Estimates for ideal, clean interfaces

estimated r²SCAN+rVV10 gives an Os (0001) coating on TiAl-ended Ti3AlN (001) (antiperovskite type) (remark: this method has passed no lab check, and failed one on pairs that react) an interface separation energy of 4.76 J m-2.
estimated r²SCAN+rVV10 predicts that a CuZn (110) coating on Pd-ended PdCoO2 (0001) (delafossite type) (remark: this method has passed no lab check, and failed one on pairs that react) has an interface separation energy of 4.26 J m-2.
estimated r²SCAN+rVV10 predicts that MgAu (111) deposited on InP (111)B (remark: this method failed a lab check: work of separation) has a work of separation per unit area of 1.62 J m-2.
estimated r²SCAN+rVV10 predicts that MoGe2 (100) deposited on Ca3VN3 (001) (remark: this method failed a lab check: work of separation) has a work of separation per unit area of 1.76 J m-2.
estimated r²SCAN+rVV10 gives P6/mmm LaCu2(0001) on P63/mmc Dy(10-11) a work of separation per unit area of 2.63 J m-2.
estimated r²SCAN+rVV10 gives P63/mmc Cd(0001) on R-3m Pt3Te4(0001) a work of separation per unit area of 0.65 J m-2.
estimated r²SCAN+rVV10 gives Cmcm Hf3AlN(010) on P6/mmm ThIr5(11-21) a work of separation per unit area of 5.48 J m-2.
estimated r²SCAN+rVV10 predicts that PrPt2 (110) deposited on ZrRh3 (110) has a work of separation per unit area of 4.22 J m-2.
estimated r²SCAN+rVV10 gives a Hf (0001) coating on Pt-ended PtCoO2 (0001) (delafossite type) (remark: this method has passed no lab check, and failed one on pairs that react) an interface separation energy of 7.19 J m-2.
estimated r²SCAN+rVV10 gives Cr2AlC (10-10) deposited on Th3P4 (110) (remark: this method failed a lab check: work of separation) a work of separation per unit area of 1.75 J m-2.
estimated r²SCAN+rVV10 gives Pd7Se4 (110) deposited on Co2MnSi (111) a work of separation per unit area of 3.3 J m-2.
estimated r²SCAN+rVV10 gives Pb (100) deposited on Nb5Ge3 (110) a work of separation per unit area of 2.09 J m-2.
estimated r²SCAN+rVV10 gives Pt (110) deposited on IrO2 (100) a work of separation per unit area of 2.54 J m-2.
estimated r²SCAN+rVV10 gives YP (100) deposited on Y2BiO2 (001) a work of separation per unit area of 1.77 J m-2.
estimated r²SCAN+rVV10 predicts that Fddd TiSi2(010) on F-43m VFeSb(110) (remark: this method failed a lab check: work of separation) has a work of separation per unit area of 3.12 J m-2.
estimated r²SCAN+rVV10 predicts that Au(111) on TaN-ended Ta2N(10−11) (ε-Fe2N structure) (remark: this method has passed no lab check, and failed one on pairs that react) has an interface separation energy of 2.54 J m-2.
estimated r²SCAN+rVV10 predicts that Pm-3m TmIn3(110) on I4/mmm WSi2(001) has a work of separation per unit area of 2.42 J m-2.
estimated r²SCAN+rVV10 gives PrCd (111) deposited on Ti5Se4 (100) a work of separation per unit area of 1.29 J m-2.
estimated r²SCAN+rVV10 predicts that I-4 InPS4(100) on Ibam SiS2(100) has a work of separation per unit area of 0.27 J m-2.
estimated r²SCAN+rVV10 predicts that ZrSiS (001) deposited on RbCl (110) (remark: this method failed a lab check: work of separation) has a work of separation per unit area of 0.24 J m-2.
estimated r²SCAN+rVV10 gives MgAl2O4 (100) deposited on orthorhombic CsPbBr3 (010) a work of separation per unit area of 1.12 J m-2.
estimated r²SCAN+rVV10 gives TiIr3 (100) deposited on WSi2 (110) a work of separation per unit area of 5.45 J m-2.
estimated r²SCAN+rVV10 gives Au (110) deposited on Ra (110) a work of separation per unit area of 2.39 J m-2.
estimated r²SCAN+rVV10 gives SrNb4O6 (001) deposited on Mo2N (100) a work of separation per unit area of 2.43 J m-2.